Learned estimates of DFT results (not simulated directly):

[ML-r²SCAN] YBiO3 (space group Pnma): mean phonon frequency = 270 cm-1